| crystal | symmetry | theory | remark | estimated gap slope with log volume [eV] |
|---|---|---|---|---|
| Sr6CdRu2O12 | C2/m | ML-r2SCAN meta-GGA | - | 0.9 |
| monoclinic CuGe2O5 | C2/c | ML-r2SCAN+rVV10 | - | 1.0 |
| Ba3MgAg4Sn2Se2S8 | Cmc21 | ML-r2SCAN meta-GGA | - | -0.3 |
| orthorhombic Ge2Te6As6Se5 | Cmce | ML-r2SCAN+rVV10 | - | 2.4 |
| M-samarium tantalate | - | ML-r2SCAN meta-GGA | 4f levels left out | 0.3 |
| tetragonal EuThBi3P2S13 | P42/mbc | ML-r2SCAN+rVV10 | - | 0.6 |
| BaAu2GeSe3S | P1 | ML-r2SCAN+rVV10 | - | 5.0 |
| tetragonal YInO2S | P4mm | ML-r2SCAN meta-GGA | - | -7.4 |